| Crystal | Space group | System | Theory | Remark | Result |
|---|---|---|---|---|---|
| BaMg$_{3}$Pd$_{2}$ intermetallic | Cmcm, no. 63 | (010) surface plane | ML-r2SCAN meta-GGA | - | surface energy 0.7 J/m2 |
| R-3m PtTe(0001)/P6$_{3}$/mmc SrAgP(10-12) stack | - | - | ML-r2SCAN+rVV10 | this method failed a lab check | work of separation 0.9 J/m² |
| monolayer PbI2 on Ir(100) | - | - | ML-r2SCAN+rVV10 with HSE06 band edges | this method failed a lab check | electron barrier 1.0 eV |
| LaSc4 | Cmcm | - | ML-r2SCAN meta-GGA | - | bulk modulus 44 GPa |
| a-Al$_{16.9}$Si$_{11.7}$B$_{9}$O$_{62.3}$ | - | - | ML-r2SCAN+rVV10 | a learned potential made the glass | formation energy -2.9 eV/atom |
| AgAlSeS | Cc, no. 9 | - | ML-HSE06 hybrid DFT | - | predicted band gap 2.7 eV |
| K$_{2}$Si$_{7}$Te$_{2}$As$_{7}$ | C2/m, no. 12 | As–K antisite pair, charge: 0 | ML-r2SCAN+rVV10 | - | energy to exchange two nearby atoms 2.4 eV |
| FrYSe$_{2}$ (francium yttrium selenide) | I4/mcm, no. 140 | - | ML-r2SCAN+rVV10 | - | predicted band gap 2.3 eV |
| Ir(001) in contact with Cu$_{2}$O(111) (cuprite type) | - | - | ML-r2SCAN+rVV10 with HSE06 band edges | - | electron barrier 1.2 eV |
| Y2AlRu | P21/m | (111) surface | ML-r2SCAN meta-GGA | - | work function 3.5 eV |
| Pm-3m ThTe(110)/I4/mmm Sr$_{2}$TiO$_{4}$(001) stack | - | - | ML-r2SCAN+rVV10 with HSE06 band edges | this method failed a lab check | electron barrier -0.2 eV |
| La$_{7}$Ir$_{3}$ intermetallic | P6$_{3}$mc, no. 186 | - | ML-r2SCAN meta-GGA | - | shear modulus 15 GPa |
| RbSr$_{2}$(HPO$_{4}$)(PO$_{4}$) | P-1, no. 2 | (010) surface plane, from the bulk band edges | ML-HSE06 hybrid DFT | - | ionization energy 6.5 eV |
| Rb$_{2}$CuVO$_{4}$ (rubidium copper vanadium oxide) | F-43m, no. 216 | (110) surface plane | ML-r2SCAN meta-GGA | - | ionization energy 4.1 eV |
| BaGe$_{6}$N$_{8}$ | Imm2, no. 44 | temp. 300 K | ML-r2SCAN meta-GGA | - | isotopically pure lattice thermal conductivity 11 W/(m K) |
| C$_{5}$H$_{5}$NaClN$_{3}$O$_{3}$ | P2$_{1}$2$_{1}$2, no. 18 | N vacancy | ML-DD-RSH-CAM | further charges may be stable | transition level above valence band (0/-1) 4.9 eV |